# Properties predicted by machine learning for real and hypothetical materials

| Crystal | Space group | Method | G [GPa] |
|---|---|---|---|
| Cu$_3$Th | Fm$\bar{3}$m | ML-DFT (r2SCAN) | 23.1 |
| HfErC$_2$ | Fd$\bar{3}$m | ML-DFT (r2SCAN) | 130 |
| Zn$_5$Cl$_2$O$_{12}$ | Pn$\bar{3}$ | ML-DFT (r2SCAN) | 53 |
| Ir$_4$PtTh | P4/nmm | ML-DFT (r2SCAN) | 117 |
| Al$_4$Ca$_3$ | Cmcm | ML-DFT (r2SCAN) | 27.4 |
| PtNi$_2$Ca | P4/mmm | ML-DFT (r2SCAN) | 50 |
| La$_4$SiPS$_2$ | P2/m | ML-DFT (r2SCAN) | 43.2 |
| TiNb3C2As2 | Amm2 | ML-DFT (r2SCAN) | 130 |